Surrogate-model predictions

crystal	method	remark	result
Pm-3m LaPb3(111)/Fm-3m Li2Te(111) interface	ML-r2SCAN+rVV10	this method failed a lab check: work of separation	separation work 0.4 J/m²
Pnnm CaCl2(100)/Fm-3m PbSe(100) interface	ML-r2SCAN+rVV10	-	separation work 0.4 J/m²
Fm-3m Ni(111)/I4/mcm Ta2Si(211) interface	ML-r2SCAN+rVV10	-	separation work 4.6 J/m²
Pna21 CdP2(100)/R-3m AgScO2(0001) interface	ML-r2SCAN+rVV10	-	separation work 1.7 J/m²
Cmcm ScGe(010)/Pnma IrGe(001) interface	ML-r2SCAN+rVV10	-	separation work 2.5 J/m²
Im-3m W(100)/I-42d ZnSiAs2(110) interface	ML-r2SCAN+rVV10	this method failed a lab check: work of separation	separation work 3.3 J/m²
P6/mmm LaCu2(10-11)/R-3m KLaTe2(01-12) interface	ML-r2SCAN+rVV10	this method failed a lab check: work of separation	separation work 0.8 J/m²
Cmcm AgCuS(010)/P4/nmm BaHfN2(001) interface	ML-r2SCAN+rVV10	-	separation work 0.7 J/m²
P-421c Pd4Se(100) on Fm-3m CdO(100)	ML-r2SCAN+rVV10	this method failed a lab check: work of separation	separation work 1.6 J/m²
P63/mmc Mo2GaC(0001)/P-3m1 CaI2(0001) interface	ML-r2SCAN+rVV10	this method failed a lab check: work of separation	separation work 0.4 J/m²
I4/m Hf5Te4(110)/I4/mmm Cs2HgO2(110) interface	ML-r2SCAN+rVV10	this method failed a lab check: work of separation	separation work 1.2 J/m²
V(110) bonded to rutile-structured RuO2(110)	ML-r2SCAN+rVV10	this method has passed no lab check, and failed one on pairs that react	ideal work of separation (W_sep) 5.9 J/m²
Cmcm ScGe(010) on I4/mmm TaNi2(110)	ML-r2SCAN+rVV10	-	separation work 3.2 J/m²
Sc(0001) bonded to TaN(11−20) (ε-TaN type)	ML-r2SCAN+rVV10	this method has passed no lab check, and failed one on pairs that react	ideal work of separation (W_sep) 3.9 J/m²
Pnma Co2Si(101)/P-421m BaSe3(100) interface	ML-r2SCAN+rVV10	this method failed a lab check: work of separation	separation work 2.3 J/m²
Fm-3m Pb(111)/F-43m ZrCoBi(110) interface	ML-r2SCAN+rVV10	this method failed a lab check: work of separation	separation work 1.5 J/m²
P42/mnm MgF2(110)/Pa-3 ZnSe2(100) interface	ML-r2SCAN+rVV10	-	separation work 0.4 J/m²
Re(0001) on MoO2(100) (tugarinovite structure)	ML-r2SCAN+rVV10	this method has passed no lab check, and failed one on pairs that react	ideal work of separation (W_sep) 2.1 J/m²
P63/mmc ZrNi3(0001)/Pmmn Ag3Sn(100) interface	ML-r2SCAN+rVV10	-	separation work 2.7 J/m²
Fm-3m DyH2(111) on P-3m1 ZrS2(0001)	ML-r2SCAN+rVV10	this method failed a lab check: work of separation	separation work 1.7 J/m²
I41/amd Mo2N(001) on I4/mmm Ca4Bi2O(001)	ML-r2SCAN+rVV10	this method failed a lab check: work of separation	separation work 1.2 J/m²
Be(0001) bonded to TiSi2(111) (C54 type)	ML-r2SCAN+rVV10	this method has passed no lab check, and failed one on pairs that react	ideal work of separation (W_sep) 1.9 J/m²
Fm-3m Co2MnSi(110) on Pm-3m VTc(100)	ML-r2SCAN+rVV10	-	separation work 4.8 J/m²
Pm-3m TbMg(100)/Pm-3m YAg(111) interface	ML-r2SCAN+rVV10	-	separation work 2.2 J/m²
I41/amd YVO4(100)/P42/nmc HfO2(101) interface	ML-r2SCAN+rVV10	-	separation work 1.4 J/m²
P63/mmc AuSn(10-10)/P4/mmm CuAu(001) interface	ML-r2SCAN+rVV10	-	separation work 2.3 J/m²
I4/m Ti4O5(101) on P-3m1 CaCd2As2(0001)	ML-r2SCAN+rVV10	this method failed a lab check: work of separation	separation work 1.9 J/m²
P-4m2 InGaSb2(001) [zincblende (100)]/P4/nmm BiOCl(001) interface	ML-r2SCAN+rVV10	-	separation work 0.3 J/m²
P42/nmc Nb4O5(100) on P213 OsSi(110)	ML-r2SCAN+rVV10	this method failed a lab check: work of separation	separation work 4.4 J/m²
Ccce AuSn4(010)/I4/mmm SnF4(001) interface	ML-r2SCAN+rVV10	this method failed a lab check: work of separation	separation work 0.4 J/m²
R-3m HgIn(10-14) on C2/m Gd3BiO3(001)	ML-r2SCAN+rVV10	this method failed a lab check: work of separation	separation work 0.9 J/m²
Pm-3m MgAu(111)/I4/mcm Ta2B(101) interface	ML-r2SCAN+rVV10	-	separation work 2.9 J/m²